Rough figures, taken from calculations and perturbed at random

monoclinic HfO2 (space group P21/c), Sn on Hf's site next to interstitial N by approximate HSE06 => (0/-) level relative to the valence band maximum 1.83 eV